A fitted model's guesses for possibly hypothetical materials (not calculations)

| crystal | functional | remark | total dielectric constant (electronic + ionic) |
|---|---|---|---|
| amorphous In67Al18As15 oxide | ML-r2SCAN | a learned potential made the glass | 13.8 |
| 64.8SnO2–11.7In2O3–23.5BaO glass (mol%) | ML-r2SCAN | a learned potential made the glass | 14.2 |
| amorphous As56Zr28Ta16 oxide | ML-r2SCAN | a learned potential made the glass | 12.3 |
| 58SnO2-42GeO2 glass (mol%) | ML-r2SCAN | a learned potential made the glass | 11.8 |
| amorphous Zr65S21Na14 oxide | ML-r2SCAN | a learned potential made the glass | 15.8 |
| amorphous Bi84Ag16 oxide | ML-r2SCAN | a learned potential made the glass | 23.9 |
| As31S33Se36 glass | ML-r2SCAN | a learned potential made the glass | 9.1 |
| Sb11Se89 glass | ML-r2SCAN | a learned potential made the glass | 11.7 |
| amorphous Si35Ta25Al22Ti18 oxide | ML-r2SCAN | a learned potential made the glass | 9.2 |
| amorphous Ge24Cu22Sb18S36 | ML-r2SCAN | a learned potential made the glass | 21.6 |
| amorphous Ta15Se78La7 | ML-r2SCAN | a learned potential made the glass | 14.7 |
| amorphous Ge35Nb24Te41 | ML-r2SCAN | a learned potential made the glass | 21.9 |
| Se42S58 glass | ML-r2SCAN | a learned potential made the glass | 5.92 |
| 50.7WO3–20.5B2O3–16.4Y2O3–12.3BaO glass (mol%) | ML-r2SCAN | a learned potential made the glass | 10.2 |
| 41SnO2–37BaO–22SiO2 glass (mol%) | ML-r2SCAN | a learned potential made the glass | 12.1 |
| amorphous Hf83Zr9Ta8 oxide | ML-r2SCAN | a learned potential made the glass | 19.8 |
| amorphous Zn34Se28Cu26Sn12 oxide | ML-r2SCAN | a learned potential made the glass | 11.8 |
| amorphous Hf53Si26Sr21 oxide | ML-r2SCAN | a learned potential made the glass | 12.7 |
| 60Nb2O5-40Ta2O5 glass (mol%) | ML-r2SCAN | a learned potential made the glass | 22.0 |
| 79ZrO2-21SnO2 glass (mol%) | ML-r2SCAN | a learned potential made the glass | 21.3 |
| 57P2O5–34Al2O3–9Bi2O3 glass (mol%) | ML-r2SCAN | a learned potential made the glass | 5.88 |
| non-crystalline C28Zn72 (density 2.469 g/cm³) | ML-r2SCAN | a learned potential made the glass | 17.1 |
| Si0.7Y0.19Ca0.11O0.77N0.683 glass | ML-r2SCAN | a learned potential made the glass | 10.2 |
| amorphous Pb49Fe30Nb15Si6 oxide | ML-r2SCAN | a learned potential made the glass | 19.7 |